Surrogate-model predictions for materials that may not exist (not first-principles results)

1. Ta18TiN15 (P-3m1): ML-DFT-r2SCAN formation energy -1.17 eV per atom
2. Sr3IrO5 (C2/c): ML-DFT-r2SCAN formation energy -2.33 eV per atom
3. CoHfTaO6 (P4_2nm): ML-DFT-r2SCAN bulk modulus 236 GPa
4. GeSiTeSe glass (atomic ratio Ge:Si:Te:Se = 21:13:55:11): ML-r2SCAN with HSE06's shift (remark: a learned potential made the glass; this method failed a lab check) estimated Tauc gap 0.76 eV
5. MgSnP2 (I-42d), (101) slab, from the bulk band edges: ML-DFT-r2SCAN ionization energy 4.89 eV
6. Y3Ir2Zn9 (Immm): ML-DFT-r2SCAN plasma frequency 3.59 eV
7. Ca–La–Ba–O glass (24.4 at.% Ca, 16.1 at.% La, 5.5 at.% Ba and 54 at.% O): ML-DFT-r2SCAN (remark: a learned potential made the glass) static dielectric constant 18.4
8. InTe glass (atomic ratio In:Te = 9:91): ML-r2SCAN+rVV10 (remark: a learned potential made the glass) density 5.79 g/cm³
9. NaGdSn2O6 (Pmn2_1): ML-r2SCAN+U (remark: without LO-TO splitting) highest zone-center phonon 734 cm⁻¹
10. Cu2MgSiSe3Te (Cm), at 300 K: ML-DFT-r2SCAN isotopically pure lattice thermal conductivity 4.3 W/(m K)
11. Y2Al8Sn4Ir4Pd7 (P2_1/m): ML-DFT-r2SCAN estimated band gap 0.00 eV
12. Ni2Pt3 (P-1), (10-2) slab: ML-r2SCAN+rVV10 surface energy 2.10 J/m²
13. Mn2Cu3Ge (P6_3/mmc): ML-DFT-HSE06 estimated band gap 0.00 eV
14. Al3Ru deposited on a-SiO2: ML-DFT-r2SCAN (remark: a learned potential made the glass; this method failed a lab check) effective work function 3.92 eV
15. largely disordered BeHf deposited on a-ZrO2: ML-DFT-r2SCAN (remark: a learned potential made the glass) unrelaxed work of separation 4.60 J/m²
16. Zr in the Pt matrix (T = 450 K): ML-DFT-r2SCAN free energy of segregation to grain boundaries -0.23 eV
17. BaSe3 (P-421m), F on Se's site: ML-DD-RSH-CAM (remark: further charges may be stable) transition level above valence band (0/-1) 0.81 eV
18. Fe8Ga3O16 (Cmc2_1), neutral oxygen vacancy defect, O-rich: ML-r2SCAN+U formation energy 3.42 eV
19. GdAsO3 (Pnma): ML-DFT-HSE06 electronic permittivity 4.28
20. Y10Co3Au3 (I4/mcm): ML-DFT-r2SCAN estimated band gap 0.00 eV
21. monolayer WSSe (S side down) on Ta(100): ML-r2SCAN+rVV10 unrelaxed work of separation 2.42 J/m²
22. CaBeO2 (P3_121): ML-DFT-r2SCAN electron effective mass 0.76 electron masses
23. cubic LaPd3 (100) contact to high-temperature BaGeO3 (001): ML-r2SCAN+rVV10 with HSE06 band edges (remark: this method failed a lab check) electron barrier 0.83 eV
24. GaH glass (atomic ratio Ga:H = 88:12, 2.508 g/cc): ML-r2SCAN+rVV10 (remark: a learned potential made the glass) Young's modulus 98 GPa
25. LiEu(SeO4)2 (P-4n2): ML-DFT-r2SCAN hole mass 11.2 m_e
26. Ac2HgSe4 (Pnma), antisite mercury on the selenium sublattice: ML-r2SCAN with HSE06 band edges (remark: further charges may be stable) transition level above valence band (0/-1) 2.03 eV
27. In7AlP8 (F-43m), carbon replacing phosphorus: ML-DFT-HSE06 (remark: further charges may be stable) transition level above valence band (0/-1) 0.05 eV
28. BaAuScS3 (C2): ML-HSEsol formation energy -1.70 eV per atom
29. HoNi2B2 (C2/c), (110) slab: ML-r2SCAN+rVV10 surface energy 2.26 J/m²
30. Ag2GaScF6 (Fm-3m): ML-r2SCAN+rVV10 shear modulus 13.6 GPa
31. Pa2WMo2O14 (P1): ML-r2SCAN+rVV10 shear modulus 37.0 GPa
32. a-SiO2/(Yb,Pa)O_x/a-HfO2 (Yb:Pa = 75:25 in the interlayer): ML-DFT-r2SCAN (remark: a learned potential made the glass; this method failed a lab check; the HfO2 is largely crystalline) threshold shift -0.156 V